Estimates, from a fitted model

Table. ML-estimated bandgap [electron volts].
Gd0.8Sc1.2Se3: 1.19
Mg2GeSi2: 0.60
Cu2HgGe0.92Si0.08SSe3: 1.02
Zn0.81Hg0.19Se: 1.57
Lu2CN2O1.75S0.25: 4.29
BeSi0.25Sn0.75Sb2: 0.59
Rb1.95K0.05Pb2Te3O12: 2.65
CdO4Pr2: 3.52
SmBi2ClO3.8S0.2: 2.23
Cd0.65Zn0.35CO3: 4.97
GdP2BiO8: 5.05
Ag2NiSnTe4: 0.34
Na0.6Li2.4CaMnN3: 1.24
Cs0.4Rb0.6I: 5.71
orthorhombic Ga0.05Al0.95PS4 (P222): 3.25
GeMg3Se5: 2.33